Surrogate-model predictions

Formula; Theory; Remark; Result
Ga2O3(100) (C2/m) with a LiBr(100) (Fm-3m) overlayer; estimated r²SCAN+rVV10; -; work per unit area to separate the interface into two free surfaces 0.32 J/m2
Im-3m Fe(111) on Pm-3m Ni3Si(110); estimated r²SCAN+rVV10; -; work per unit area to separate the interface into two free surfaces 5.21 J/m2
Ni2Ge(100) (Pnma) with a Pd(100) (Fm-3m) overlayer; estimated r²SCAN+rVV10; -; work per unit area to separate the interface into two free surfaces 3.42 J/m2
SrNbO3(010) (Pnma) with a Hf(10-11) (P63/mmc) overlayer; estimated r²SCAN+rVV10; -; work per unit area to separate the interface into two free surfaces 2.97 J/m2
HfW2(110) (Fd-3m) with a Ta2C(01-11) (P-3m1) overlayer; estimated r²SCAN+rVV10; -; work per unit area to separate the interface into two free surfaces 4.43 J/m2
PrScO3(101) (Pnma) with a NbAs(001) (I41md) overlayer; estimated r²SCAN+rVV10; this method failed a lab check: work of separation; work per unit area to separate the interface into two free surfaces 1.87 J/m2
I41md TaAs(103) on Fd-3m Si(110); estimated r²SCAN+rVV10; this method failed a lab check: work of separation; work per unit area to separate the interface into two free surfaces 1.77 J/m2
SnO2(100) (P42/mnm) with a NbO(100) (Pm-3m) overlayer; estimated r²SCAN+rVV10; this method failed a lab check: work of separation; work per unit area to separate the interface into two free surfaces 3.68 J/m2
Co(0001) deposited on BeO(10−10); estimated r²SCAN+rVV10; this method failed a lab check: a work of adhesion's change between two substrates; reversible work per unit area to separate the interface into two free surfaces 0.87 J/m2
Be(0001) (P63/mmc) with a Nb3Se4(10-10) (P63/m) overlayer; estimated r²SCAN+rVV10; -; work per unit area to separate the interface into two free surfaces 1.56 J/m2
P-6m2 LiPd(10-10) on R-3m RbTmS2(0001); estimated r²SCAN+rVV10; this method failed a lab check: work of separation; work per unit area to separate the interface into two free surfaces 0.38 J/m2
Y2BiO2(101) (I4/mmm) with an Al(110) (Fm-3m) overlayer; estimated r²SCAN+rVV10; -; work per unit area to separate the interface into two free surfaces 1.22 J/m2
MnPt(110) (P4/mmm) with a NiSi(001) (Pnma) overlayer; estimated r²SCAN+rVV10; -; work per unit area to separate the interface into two free surfaces 3.39 J/m2
Na(110) deposited on Nb2C(0001); estimated r²SCAN+rVV10; this method has passed no lab check, and failed one on pairs that react; reversible work per unit area to separate the interface into two free surfaces 1.41 J/m2
Sr2ZnN2(001) (I4/mmm) with a FeAl3Si2(001) (Pbcn) overlayer; estimated r²SCAN+rVV10; this method failed a lab check: work of separation; work per unit area to separate the interface into two free surfaces 1.69 J/m2
LaCuOS(001) (P4/nmm) with a MnPt(101) (P4/mmm) overlayer; estimated r²SCAN+rVV10; this method failed a lab check: work of separation; work per unit area to separate the interface into two free surfaces 1.8 J/m2
Pm-3m ScPt(111) on P63/mmc SrIn2P2(0001); estimated r²SCAN+rVV10; this method failed a lab check: work of separation; work per unit area to separate the interface into two free surfaces 2.2 J/m2
Pt(111) on Sr-ended SrZrO3(010) (orthorhombic perovskite structure); estimated r²SCAN+rVV10; this method failed a lab check: a work of adhesion's change between two substrates; reversible work per unit area to separate the interface into two free surfaces 1.22 J/m2
ZrIr3(100) (Pm-3m) with a Pt3Si(11-1) (C2/m) overlayer; estimated r²SCAN+rVV10; -; work per unit area to separate the interface into two free surfaces 4.54 J/m2
Pnma Nb2C(100) on I-43d Cu15Si4(100); estimated r²SCAN+rVV10; -; work per unit area to separate the interface into two free surfaces 3.68 J/m2
PtS2(0001) (P-3m1) with a Ni3Se2(10-11) (R32) overlayer; estimated r²SCAN+rVV10; this method failed a lab check: work of separation; work per unit area to separate the interface into two free surfaces 0.69 J/m2
PbSe(110) (Fm-3m) with a Zn2SnO4(100) (Imma) [spinel (110)] overlayer; estimated r²SCAN+rVV10; -; work per unit area to separate the interface into two free surfaces 1.22 J/m2
Al(111) deposited on NaTaO3(010); estimated r²SCAN+rVV10; this method failed a lab check: a work of adhesion's change between two substrates; reversible work per unit area to separate the interface into two free surfaces 0.73 J/m2
GdScO3(110) (Pnma) with a Pd(110) (Fm-3m) overlayer; estimated r²SCAN+rVV10; this method failed a lab check: work of separation; work per unit area to separate the interface into two free surfaces 1.55 J/m2